Within ML-r2SCAN+rVV10, rhodium(001) on Ti-ended pentatitanium trisilicide (101̄1) (Mn5Si3 type) (remark: this method failed a lab check) is found to have a contact angle of 31 degrees.
Within ML-r2SCAN+rVV10, Ta(110) on CeO2(110) (fluorite structure) (remark: this method failed a lab check) is found to have a contact angle of 89 degrees.
Within ML-r2SCAN+rVV10, rhenium(0001) on lanthanum hexaboride (111) (calcium hexaboride type) (remark: this method failed a lab check) is found to have a contact angle of 95 degrees.
Pb(001) on VN(110) (rock salt structure) was studied in ML-r2SCAN+rVV10 (remark: this method failed a lab check), where its contact angle equals 1 degrees.
tungsten(110) on BaO-ended barium zirconate (001) (cubic perovskite type) was studied in ML-r2SCAN+rVV10 (remark: this method failed a lab check), where its contact angle equals 138 degrees.
Cu(111) on KTaO3(110) (cubic perovskite structure) was studied in ML-r2SCAN+rVV10 (remark: this method failed a lab check), where its contact angle equals 125 degrees.
Within ML-r2SCAN+rVV10, cobalt(0001) on Re-ended rhenium diboride (0001) (rhenium diboride type) (remark: this method failed a lab check) is found to have a contact angle of 16 degrees.
CuAu(101) on ZrN(001) (rock salt structure) was studied in ML-r2SCAN+rVV10 (remark: this method failed a lab check), where its contact angle equals 48 degrees.
Within ML-r2SCAN+rVV10, potassium(110) on silicon carbide (112̄0) (4H structure) (remark: this method failed a lab check) is found to have a contact angle of 2 degrees.
Within ML-r2SCAN+rVV10, palladium(111) on potassium chloride (001) (rock salt type) (remark: this method failed a lab check) is found to have a contact angle of 134 degrees.
nickel(001) on zirconium carbide (001) (rock salt type) was studied in ML-r2SCAN+rVV10 (remark: this method failed a lab check), where its contact angle equals 82 degrees.
Sr(001) on Si-ended La2SiO5(010) (X1 oxyorthosilicate structure) was studied in ML-r2SCAN+rVV10 (remark: this method failed a lab check), where its contact angle equals 13 degrees.
vanadium(110) on zinc tungstate (010) (wolframite type) was studied in ML-r2SCAN+rVV10 (remark: this method failed a lab check), where its contact angle equals 95 degrees.
tin(100) on silicon carbide (112̄0) (4H structure) was studied in ML-r2SCAN+rVV10 (remark: this method failed a lab check), where its contact angle equals 0 degrees.
tin(100) on Al-ended vanadium aluminum carbide (0001) (211 MAX type) was studied in ML-r2SCAN+rVV10 (remark: this method failed a lab check), where its contact angle equals 0 degrees.
ruthenium(0001) on niobium disilicide (112̄1) (C40 type) was studied in ML-r2SCAN+rVV10 (remark: this method failed a lab check), where its contact angle equals 62 degrees.
lithium(110) on barium sulfate (100) (baryte type) was studied in ML-r2SCAN+rVV10 (remark: this method failed a lab check), where its contact angle equals 61 degrees.
antimony(0001) on Zr-ended calcium zirconate (010) (orthorhombic perovskite type) was studied in ML-r2SCAN+rVV10 (remark: this method failed a lab check), where its contact angle equals 64 degrees.
ruthenium(0001) on lanthanum aluminate (112̄0) (rhombohedral perovskite type) was studied in ML-r2SCAN+rVV10 (remark: this method failed a lab check), where its contact angle equals 122 degrees.
Within ML-r2SCAN+rVV10, iridium(111) on Sn-ended zirconium tin carbide (0001) (211 MAX type) (remark: this method failed a lab check) is found to have a contact angle of 78 degrees.
Within ML-r2SCAN+rVV10, ruthenium(0001) on W-ended ditungsten boride (001) (CuAl2 type) (remark: this method failed a lab check) is found to have a contact angle of 29 degrees.
zinc(0001) on Nb-ended niobium diboride (0001) (aluminium diboride type) was studied in ML-r2SCAN+rVV10 (remark: this method failed a lab check), where its contact angle equals 1 degrees.
scandium(0001) on magnesium oxide (001) (rock salt type) was studied in ML-r2SCAN+rVV10 (remark: this method failed a lab check), where its contact angle equals 109 degrees.
cobalt aluminide (110) on titanium dioxide (001) (anatase structure) was studied in ML-r2SCAN+rVV10 (remark: this method failed a lab check), where its contact angle equals 117 degrees.
Within ML-r2SCAN+rVV10, chromium(110) on Sr-ended strontium zirconate (010) (orthorhombic perovskite type) (remark: this method failed a lab check) is found to have a contact angle of 129 degrees.
molybdenum(110) on Sr-ended strontium hafnate (010) (orthorhombic perovskite type) was studied in ML-r2SCAN+rVV10 (remark: this method failed a lab check), where its contact angle equals 132 degrees.
Within ML-r2SCAN+rVV10, ruthenium(0001) on ZrO2-ended barium zirconate (001) (cubic perovskite type) (remark: this method failed a lab check) is found to have a contact angle of 124 degrees.
bismuth(0001) on zirconia(101) (tetragonal zirconia structure) was studied in ML-r2SCAN+rVV10 (remark: this method failed a lab check), where its contact angle equals 85 degrees.
Within ML-r2SCAN+rVV10, copper(001) on nickel monosilicide (111) (MnP type) (remark: this method failed a lab check) is found to have a contact angle of 56 degrees.
Within ML-r2SCAN+rVV10, molybdenum(110) on tantalum nitride (101̄1) (ε-TaN structure) (remark: this method failed a lab check) is found to have a contact angle of 78 degrees.
Within ML-r2SCAN+rVV10, rhenium(0001) on Co-ended cobalt monosilicide (111) (FeSi type) (remark: this method failed a lab check) is found to have a contact angle of 70 degrees.
Within ML-r2SCAN+rVV10, CoAl(110) on Y2SiO5(001) (X2 oxyorthosilicate structure) (remark: this method failed a lab check) is found to have a contact angle of 126 degrees.